β-Al0.75In0.25GaO3/β-AlGaO3 on β-AlIn0.25Ga0.75O3(001) / an ML model of a dielectric-dependent hybrid+SOC (remark: this method failed a lab check) / hole barrier from the first layer into the second layer 0.09 eV
Sc₆WO₁₂ (R3̄, #148), Zr-for-Sc substitution (Zr_Sc) / ML-HSE06 (remark: further charges may be stable) / (+/0) charge transition level above the VBM 3.72 eV
CuAlBaSe₄ (I4̄, #82), Cu vacancy (V_Cu) / ML-DD-RSH-CAM (remark: further charges may be stable) / (0/−) charge transition level above the VBM 0.36 eV
Zn₂SnGeP₄ (I4̄, #82), pair of Ge_Sn and Sn_Ge antisite defects, charge: 0 / ML-r2SCAN / defect formation energy E_form of a closely spaced antisite pair 0.03 eV
K₂Zr₄O₉ (P6₃/m, #176) / ML-r2SCAN (remark: without LO-TO splitting) / highest-frequency Γ mode without LO–TO splitting 841 1/cm
amorphous Si42Ca26Al23B9 oxide / ML-r2SCAN (remark: a learned potential made the glass) / εs 6.99
ScPdGe₃ (Cmmm, #65) / ML-r2SCAN / incompressibility 104 GPa
Ra₄CaPtSi₈B₄O₂₈ (100) (Fmm2, #42) / ML-r2SCAN / specific surface energy 1.07 J m⁻²
Na₂PrIO₆ (P2₁/c, #14), Se-for-I substitution (Se_I) / ML-HSE06 (remark: further charges may be stable; 4f levels left out) / (+/0) charge transition level above the VBM 0.91 eV
Be₂OZr₃N₃ (Cmcm, #63) / ML-r2SCAN / incompressibility 238 GPa
Y₆C₂PTe₃ (C2/m, #12), P vacancy (V_P) diffusion, path: the easiest / ML-r2SCAN on a learned potential's paths / migration barrier 2.78 eV
Ca₂₅US₂₄ (Immm, #71) / ML-HSE06 / predicted energy gap 1.62 eV
BAl₇Ge₈O₂₈ (P1, #1) / ML-HSE06 / predicted energy gap 5.56 eV
amorphous SiO₂/HfO₂ with a mixed-oxide dipole layer (50% Po, 50% Ti) / ML-r2SCAN (remark: a learned potential made the glass; this method failed a lab check; the HfO2 is largely crystalline) / ΔVt -0.741 V
platinum containing dissolved bismuth at 500 kelvin / ML-r2SCAN / GB segregation free energy -0.73 eV
CZSiS (I4̄2m, #121), F-for-S substitution (F_S) / ML-DD-RSH-CAM (remark: further charges may be stable) / (0/−) charge transition level above the VBM 2.43 eV
amorphous Hf2Y2O7 on In2AsP / ML-r2SCAN with hybrid band edges (remark: a learned potential made the glass; this method failed a lab check) / electron injection barrier 3.00 eV
Mg₃Sb₂Se₆ (P3̄m1, #164), at T = 300 K / ML-r2SCAN+rVV10 / phonon thermal conductivity of the isotopically pure crystal 1.60 W/(m K)
Hf₈Zr₇TiSb₈ (Fm3̄m, #225) / ML-r2SCAN / bare plasma frequency ωpl 2.85 eV
Li₂CrTeO₆ (R3, #146) / ML-r2SCAN+U and HSE06 / total (electronic + ionic) dielectric constant 13.4
MnSnGeO₆ (P4₂nm, #102) / ML-r2SCAN+U / incompressibility 234 GPa
melt-quenched amorphous Ge₀.₇₁Ta₀.₂₉O₂.₁₄₅ / an ML model of a learned potential / density ρ 4.34 g/cm3
Hf5N4 (R-3m), (10-11) surface / an ML model of the study of adsorption in HSE06 (starting from r2SCAN's structures) / DFT-HSE06 adsorption energy of atomic hydrogen -1.48 eV
Ba₇Ge(BO₃)₆ (R3̄, #148), native O interstitial (Oᵢ), under the most favorable growth conditions for the defect / ML-r2SCAN with HSE06 band edges (remark: further charges may be stable) / defect formation energy at mid-gap 1.33 eV